Compound & Functional & Interface dipole [eV] \\
\hline
Ta$_5$Si$_3$(101)/ZnO(11-20) stack & ML-r2SCAN+rVV10 & -0.56 \\
Ru(10-10)/LaOCl(001) stack & ML-r2SCAN+rVV10 & 0.69 \\
Ti$_3$Al(10-10)/hexagonal ZnS(10-10) [4H polytype] stack & ML-r2SCAN+rVV10 & -0.86 \\
RuAs$_2$(101)/AgGaTe$_2$(101) stack & ML-r2SCAN+rVV10 & 0.04 \\
YPt$_3$(110)/Ba$_2$HfS$_4$(001) stack & ML-r2SCAN+rVV10 & 1.72 \\
P4/mmm TiAl(110) on Pnma YAlO3(100) & ML-r2SCAN+rVV10 & 0.88 \\
BeSe(110)/rhombohedral As$_2$Te$_3$(0001) stack & ML-r2SCAN+rVV10 & 0.03 \\
P21/c La2SiO5(010) on Pm-3m SrZrO3(100) & ML-r2SCAN+rVV10 & 0.32 \\